A fitted model's guesses:

We ran ML-r2SCAN meta-GGA on an isolated Ga impurity in hexagonal Hf in P63/mmc and found that its solution enthalpy referenced to the pure solute element is -0.61 eV.

When an isolated Ag impurity in Rh is calculated with ML-r2SCAN meta-GGA, the solution enthalpy referenced to the pure solute element is 1.13 eV.

We ran ML-r2SCAN meta-GGA on an isolated La impurity in β-W and found that its solution enthalpy referenced to the pure solute element is 5.23 eV.

When an isolated Si impurity in hexagonal Sc in P6/mmm is calculated with ML-r2SCAN meta-GGA, the solution enthalpy referenced to the pure solute element is -1.41 eV.